Estimated by a model fitted to DFT

ML-estimated r2SCAN+rVV10 predicts that tetragonal HfO2(001) on Na2HgO2(001) has an ideal work of separation of 0.4 J m-2.
ML-estimated r2SCAN+rVV10 gives P42/mnm RuO2(101) on Immm V3B4(001) an ideal work of separation of 4.4 J m-2.
ML-estimated r2SCAN+rVV10 gives P3121 GeO2(10-11) on I-43d Sc4C3(110) an ideal work of separation of 3.6 J m-2.
ML-estimated r2SCAN+rVV10 predicts that TiW(110) [bcc (110)] on ThS2(100) (remark: this method failed a lab check: work of separation) has an ideal work of separation of 2.4 J m-2.
ML-estimated r2SCAN+rVV10 predicts that Si2N2O(110) on BAs(110) has an ideal work of separation of 1.8 J m-2.
ML-estimated r2SCAN+rVV10 gives NiAl(110) on LiBr(100) (remark: this method failed a lab check: work of separation) an ideal work of separation of 0.3 J m-2.
ML-estimated r2SCAN+rVV10 gives TbHg(110) on Zn(0001) an ideal work of separation of 1.8 J m-2.
ML-estimated r2SCAN+rVV10 gives Al(001) on a layered boron nitride-type BN(0001) substrate (remark: this method failed its lab check) an ideal work of separation of 0.3 J m-2.
ML-estimated r2SCAN+rVV10 gives NbIr(100) on Ti5Si3(10-11) an ideal work of separation of 5.3 J m-2.
ML-estimated r2SCAN+rVV10 predicts that CuZn(110) on an YB-terminated YB2(11−21) substrate (remark: this method has passed no lab check, and failed one on pairs that react) has an ideal work of separation of 2.6 J m-2.
ML-estimated r2SCAN+rVV10 predicts that HfB2(10-11) on TmTl(110) has an ideal work of separation of 2.7 J m-2.
ML-estimated r2SCAN+rVV10 predicts that Nb3Sn(110) on CaMoO4(001) (remark: this method failed a lab check: work of separation) has an ideal work of separation of 2.3 J m-2.
ML-estimated r2SCAN+rVV10 gives Ca3VN3(010) on ZnSnF6(01-12) an ideal work of separation of 1.2 J m-2.
ML-estimated r2SCAN+rVV10 predicts that F-43m BP(110) on Immm RbO(001) has an ideal work of separation of 0.4 J m-2.
ML-estimated r2SCAN+rVV10 predicts that Pbam Y4C5(010) on C2/m CoGe(100) has an ideal work of separation of 3.1 J m-2.
ML-estimated r2SCAN+rVV10 gives Ni3Sn4(20-1) on Nb5Se4(100) an ideal work of separation of 0.8 J m-2.